Estimated by a model fitted to DFT

Formula & Method & Remark & Work of separation [J/m²] \\
\hline
AlSb(100) deposited on Ba₃P₄(110) & surrogate r²SCAN+rVV10 & - & 1.19 \\
LaMg(110) deposited on Ni₂In₃(101̄0) & surrogate r²SCAN+rVV10 & - & 2.37 \\
AgScO₂(011̄2) deposited on NaTlO₂(101̄4) & surrogate r²SCAN+rVV10 & - & 1.39 \\
FeNi₃(110) deposited on Li₂Se(110) & surrogate r²SCAN+rVV10 & this method failed a lab check: work of separation & 1.36 \\
P21/m Ta2Se3(10-1) on Fm-3m KBr(100) & surrogate r²SCAN+rVV10 & this method failed a lab check: work of separation & 0.3 \\
BiSe₂(100) deposited on AlInAs₂(112) [zincblende (110)] & surrogate r²SCAN+rVV10 & - & 0.86 \\
Ti₂GaN(0001) deposited on Ru₇B₃(101̄0) & surrogate r²SCAN+rVV10 & - & 5.77 \\
LaZn(111) deposited on TiB(101) & surrogate r²SCAN+rVV10 & - & 3.04 \\
P4/nmm TaMoN(001) on P21/m TaS3(10-1) & surrogate r²SCAN+rVV10 & - & 0.92 \\
Fe(110) deposited on YPO₄(110) & surrogate r²SCAN+rVV10 & this method failed a lab check: work of separation & 1.06 \\
Ru(0001) deposited on LiC(011) & surrogate r²SCAN+rVV10 & this method failed a lab check: work of separation & 2.21 \\
Pt₂Te₃(0001) deposited on LaSF(001) & surrogate r²SCAN+rVV10 & this method failed a lab check: work of separation & 0.33 \\
Ta₂B(211) deposited on V₂AlC(101̄0) & surrogate r²SCAN+rVV10 & - & 3.07 \\
P-3m1 ZrS2(0001) on P42/m La2Pd2O5(100) & surrogate r²SCAN+rVV10 & - & 0.44 \\
TaC(100) deposited on LaPb₃(110) & surrogate r²SCAN+rVV10 & - & 1.33 \\
InTe(111) deposited on YSi(010) & surrogate r²SCAN+rVV10 & - & 1.67 \\
TiAl(101) in contact with WSi₂(101) & surrogate r²SCAN+rVV10 & this method has passed no lab check, and failed one on pairs that react & 3.45 \\
P63/mmc Hf3Al3C5(0001) on Fm-3m TbAs(100) & surrogate r²SCAN+rVV10 & - & 1.79 \\
KBr(100) deposited on ThSe₂(001) & surrogate r²SCAN+rVV10 & - & 0.52 \\
monoclinic Al₂O₃(100) deposited on CoAsS(100) & surrogate r²SCAN+rVV10 & - & 0.45 \\
CoGa(110) deposited on PdGa(110) & surrogate r²SCAN+rVV10 & - & 2.92 \\
LuPd(100) deposited on Al(110) & surrogate r²SCAN+rVV10 & - & 2.9 \\
Zr₂N₂S(0001) deposited on Cu₂MgSiSe₄(110) & surrogate r²SCAN+rVV10 & - & 0.56 \\
P63/mmc Os(0001) on I4/mcm Mo5Si3(100) & surrogate r²SCAN+rVV10 & - & 5.02 \\
P63/mmc Ti(10-10) on Pnma Ni2Ge(100) & surrogate r²SCAN+rVV10 & - & 4.08 \\
CrSBr(001) deposited on Si₂N₂O(100) & surrogate r²SCAN+rVV10 & - & 0.41 \\
AgMg(110) on Ta2O5(110) (B-type pentoxide structure) & surrogate r²SCAN+rVV10 & this method failed a lab check: a work of adhesion's change between two substrates & 1.32 \\
ZrGe(010) deposited on Ca₂Ta₂O₇(110) & surrogate r²SCAN+rVV10 & this method failed a lab check: work of separation & 1.09 \\
ε-GaSe(0001) deposited on Li₂Te(110) & surrogate r²SCAN+rVV10 & - & 0.21 \\
P63/mmc La(0001) on Pm-3m VRh3(100) & surrogate r²SCAN+rVV10 & - & 3.76 \\
R-3 ScCl3(0001) on P63/mmc LiO(0001) & surrogate r²SCAN+rVV10 & - & 0.3 \\
Pt₂B(0001) deposited on LaZn₅(0001) & surrogate r²SCAN+rVV10 & - & 3.87 \\